Estimates from a network trained on simulations for real and hypothetical materials (not simulated directly):

formula; theory; electron Schottky barrier [eV]
CuPd(110)/Sn-ended orthorhombic perovskite-type SrSnO3(010); ML-r²SCAN+rVV10 with HSE06 band edges; 1.3
Ba(110)/rock salt-type MgO(001); ML-r²SCAN+rVV10 with HSE06 band edges; 2.1
CuAu(101)/SiO2(001) (α-cristobalite type); ML-r²SCAN+rVV10 with HSE06 band edges; 3.7
Mo(110)/Ti-ended tetragonal perovskite-type PbTiO3(100); ML-r²SCAN+rVV10 with HSE06 band edges; 0.4
Pt3Sn(111)/orthorhombic perovskite-type LaInO3(100); ML-r²SCAN+rVV10 with HSE06 band edges; 2.0
Li(110)/β-YF3-type YF3(111); ML-r²SCAN+rVV10 with HSE06 band edges; 2.3
Tl(0001)/rock salt-type CaO(001); ML-r²SCAN+rVV10 with HSE06 band edges; 2.7
Re(0001)/andalusite-type Al2SiO5(101); ML-r²SCAN+rVV10 with HSE06 band edges; 2.8
Mo(110)/paratellurite-type TeO2(100); ML-r²SCAN+rVV10 with HSE06 band edges; 2.0
Cr(110)/monazite-type LaPO4(010); ML-r²SCAN+rVV10 with HSE06 band edges; 3.0
Os(0001)/fluorite-type ThO2(111); ML-r²SCAN+rVV10 with HSE06 band edges; 2.7
Pb(111)/molybdite-type MoO3(100); ML-r²SCAN+rVV10 with HSE06 band edges; 0.4
CuPd(110) on AlN(11−20) (wurtzite structure); ML-r²SCAN+rVV10 with HSE06 band edges; 3.3
Na(110)/SiC(11−20) (4H type); ML-r²SCAN+rVV10 with HSE06 band edges; 1.5
NiAl(110)/rock salt-type KCl(001); ML-r²SCAN+rVV10 with HSE06 band edges; 3.6
Bi(0001) on LiCl(001) (rock salt structure); ML-r²SCAN+rVV10 with HSE06 band edges; 4.0